Surrogate-model predictions

| formula | symmetry | case | theory | remark | result |
|---|---|---|---|---|---|
| rutile SnO2 | - | complex of arsenic replacing a tin atom and interstitial carbon | ML-predicted HSE06 | - | binding energy (positive if they attract) (As_Sn(-1) + C_i(0) → As_Sn–C_i(-1)) 1.91 eV |
| monoclinic HfO2 | - | vanadium hopping between interstitial positions, net charge 0 | estimated hybrid DFT (HSE06) | - | migration barrier 2.71 eV |
| α-Al2O3 | - | La_Al-Ta_Al pair | ML-HSE06 | shallow levels aren't counted | 0/-1 ionization level above the VBM 7.18 eV |
| Hf0.5Zr0.5O2 in hafnia's polar orthorhombic form, with Hf and Zr in alternate (001) planes | - | one La atom in place of a host Hf atom and the Cu interstitial on neighbouring sites | ML-estimated HSE06 | - | binding energy evaluated at mid-gap 0.32 eV |
| cubic BN | - | complex of carbon replacing a boron atom and a manganese atom occupying a boron site | ML-estimated HSE06 | - | energy released by the reaction C_B(-1) + Mn_B(-1) → C_B–Mn_B(-2) 0.89 eV |
| InGaZnO4 | P2/m | W_Zn substitutional defect with the Sr-on-Zn substitution as its nearest neighbour, an ordered alloy | estimated HSE06 | shallow levels aren't counted | charge transition level (+3/+2) below the conduction band minimum 0.87 eV |
| 4H-SiC | - | O occupying one C site paired with K at an interstitial site at nearest-neighbour distance | surrogate HSE06 | - | binding energy evaluated at the valence band's top -0.85 eV |
| α-quartz SiO2 | P3221 | one Mg atom in place of a host Si atom with the V_Si defect as its nearest neighbour | estimated HSE06 | shallow levels aren't counted | thermodynamic 0/-1 level above the valence band 2.92 eV |
| zinc-blende ZnSe | - | 0 state of interstitially diffusing Al | surrogate r2SCAN | - | energy barrier for diffusion (excluding formation) 1.03 eV |
| bromellite (BeO) | - | Co at an interstitial site as a nearest neighbour of Mg occupying one Be site | ML-predicted HSE06 | - | pair binding energy at total charge -1 1.02 eV |
| GeO2 | P42/mnm | gallium migration by the interstitial mechanism, rutile, charge +1 | ML-estimated HSE06 | - | energy barrier for diffusion (excluding formation) 0.58 eV |
| diamond cubic Si | - | P_Si-Pd_Si pair | ML-HSE06 | shallow levels aren't counted | E(+1/0) − E_VBM 0.55 eV |
| Ge | - | Ta_i [+2], diamond-cubic | ML-predicted r2SCAN | - | energy barrier for diffusion (excluding formation) 1.85 eV |
| wurtzite GaN | - | K interstitial beside a C atom occupying a N site | surrogate HSE06 | shallow levels aren't counted | +1/0 transition level relative to the CBM (downward) 2.82 eV |
| zinc-blende InP | F-43m | nearest-neighbor pair of Cl on the P site and B replacing an In atom | ML-predicted HSE06 | - | association energy for B_In(0) + Cl_P(+2) → B_In–Cl_P(+2) 0.33 eV |
| β-Si3N4 | - | nearest-neighbour pair of Se occupying one N site and Sn occupying one Si site | estimated HSE06 | shallow levels aren't counted | transition level above valence band (+1/-1) 3.19 eV |
| fluorite CaF2 | - | diffusing Si interstitials with charge 0 | ML-predicted HSE06 | - | migration enthalpy 0.89 eV |
| hexagonal La2O3 | - | Sb substituting for La next to Ti in place of one La atom | ML-estimated HSE06 | shallow levels aren't counted | +1/0 thermodynamic level (from VBM) 3.87 eV |
| C | Fd-3m | interstitial Ti atoms in the +2 charge state, diamond-cubic | ML-predicted HSE06 | - | hopping barrier for long-range diffusion 2.13 eV |
| wurtzite ZnO | - | single Zn atom replacing O adjacent to substitutional As on the Zn site | surrogate HSE06 | shallow levels aren't counted | transition level above valence band (+2/+1) 1.31 eV |
| wurtzite AlN | - | Li on Al's site next to P on N's site | surrogate HSE06 | shallow levels aren't counted | position of the 0/-1 level above the VBM 2.2 eV |
| tetragonal ZrSiO4 | #141 | complex of Fe incorporated on the Zr sublattice and vanadium at an interstitial site | ML-estimated HSE | - | complex binding energy for (Fe_Zr-vanadium_i)^{2-} formed from Fe_Zr^{2-} + vanadium_i^{0} (positive means attraction) 1.3 eV |
| zinc-blende SiGe | F-43m | Au_Si-Co_Si pair, an ordered alloy | ML-HSE06 | - | binding energy (positive if they attract) (Au_Si(-1) + Co_Si(-1) → Au_Si–Co_Si(-2)) 0.07 eV |
| sinoite (Si2N2O) | - | C replacing a N atom next to substitutional Fe on the Si sublattice | estimated HSE06 | shallow levels aren't counted | (0/-1) level measured from the valence band maximum 1.5 eV |